C10H4O2S2 (P21/c) by ML-r2SCAN+rVV10 => predicted energy gap 1.95 eV
Bi3AsSe3S3 (Cm), (20-1) facet by ML-r2SCAN+rVV10 => surface formation energy 0.32 J m-2
ScVW2C4 (P-3m1) by ML-r2SCAN meta-GGA => predicted energy gap 0.00 eV
Mg2ZrRh2 (Cmmm), Rh and Zr on each other's sites, charge: 0 by ML-r2SCAN meta-GGA => formation energy of a close antisite pair 2.91 eV
MnAl(101) (P4/mmm) deposited on RbO(011) (Immm) by ML-r2SCAN+rVV10 with HSE06 band edges (remark: this method failed a lab check) => barrier height ΦBn 2.64 eV
PdAg4Au4 (I4/mmm), Au–Ag antisite pair, charge: 0 by ML-r2SCAN meta-GGA => formation energy of a close antisite pair 0.09 eV
amorphous Sc–Sr–Zr–O–N (30.5 at.% Sc, 10.8 at.% Sr, 3.6 at.% Zr, 38.1 at.% O and 17.1 at.% N) by ML-r2SCAN+rVV10 (remark: a learned potential made the glass) => energy of formation -2.97 eV per atom
Ba2InVO6 (P-3m1) by ML-r2SCAN+rVV10 => modulus of rigidity 58 GPa
elemental tin (I41/amd), single silicon impurity atom by ML-r2SCAN meta-GGA => heat of solution with respect to the pure elemental solute 0.95 eV
Mo (Im-3m), dilute Mn solute by ML-r2SCAN meta-GGA => heat of solution with respect to the pure elemental solute 0.24 eV
amorphous GeSiSbSe (atomic ratio Ge:Si:Sb:Se = 21:23:10:46) by an ML model of a learned potential => mass density ρm 4.00 g/cm^3
GeSi2N4 (Cc) by ML-r2SCAN, quasi-harmonic to first order => average linear CTE at 300 K (r2SCAN) 1.8 ppm/K
Cd in Ir at 700 K by ML-r2SCAN meta-GGA => free energy change per solute atom on segregation from the bulk to grain boundaries -0.80 eV
Mg8In2Sn (C2/m) by ML-r2SCAN meta-GGA => Drude plasma frequency 5.92 eV
elemental phosphorus (R-3m), single hafnium impurity atom by ML-r2SCAN+rVV10 => heat of solution with respect to the pure elemental solute -0.61 eV
Mg12Ti2Cu3Pd3W14 (P-1) by ML-r2SCAN meta-GGA => modulus of rigidity 61 GPa
silicon diphosphate (P63/m), In at the Si position by ML-r2SCAN with HSE06 band edges (remark: further charges may be stable) => (+/0) defect level above the top of the valence band 0.71 eV
Nb7O13N3 (R3m), (02-21) facet by ML-r2SCAN meta-GGA => surface formation energy 0.92 J m-2
La3HfTiGa3O13 (P21) by ML-r2SCAN meta-GGA => heat of formation -3.15 eV per atom
Nd2AlO3 (Immm), (100) facet by ML-r2SCAN meta-GGA => vacuum work function 2.80 eV
TiN(001) bonded to Ta2O5(100) by ML-r2SCAN+rVV10 with HSE06 band edges => barrier height ΦBn 0.46 eV
NiCdGaSe3 (Cm), missing Ni atom, at the allowed chemical potentials that minimize its formation energy by ML-r2SCAN with HSE06 band edges (remark: further charges may be stable) => formation energy ΔEf with the Fermi level at the center of the bandgap 0.43 eV
Ca3In6BPt3 (P-3m1) by ML-r2SCAN meta-GGA => predicted energy gap 0.00 eV
Cd3Mo gate on a-ZrO2 by ML-r2SCAN meta-GGA (remark: a learned potential made the glass; this method failed a lab check) => EWF 3.91 eV